{"compound": "YGe deposited on InP (001)", "method": "ML-r²SCAN with HSE06 band edges", "remark": "this method failed a lab check", "Φ_Bn [eV]": 0.11}
{"compound": "PtIn₂ deposited on GaN (0001)", "method": "ML-r²SCAN with HSE06 band edges", "remark": "this method failed a lab check", "Φ_Bn [eV]": 0.93}
{"compound": "YC2 on AlN(0001)", "method": "ML-r²SCAN with HSE06 band edges", "remark": "this method failed a lab check", "Φ_Bn [eV]": 1.78}
{"compound": "Ca₅Ge₃ deposited on Si (110), with W segregated at the interface", "method": "ML-r²SCAN with HSE06 band edges", "remark": "this method failed a lab check", "Φ_Bn [eV]": 0.61}
{"compound": "ScCu on Ge(110)", "method": "ML-r²SCAN with HSE06 band edges", "remark": "this method failed a lab check", "Φ_Bn [eV]": 0.43}
{"compound": "La3Sn7 on Ge(111)", "method": "ML-r²SCAN with HSE06 band edges", "remark": "this method failed a lab check", "Φ_Bn [eV]": 0.47}
{"compound": "WGe₂ deposited on GaN (0001̄)", "method": "ML-r²SCAN with HSE06 band edges", "remark": "this method failed a lab check", "Φ_Bn [eV]": 0.54}
{"compound": "TiSe deposited on c-BN (110)", "method": "ML-r²SCAN with HSE06 band edges", "remark": "this method failed a lab check", "Φ_Bn [eV]": 2.94}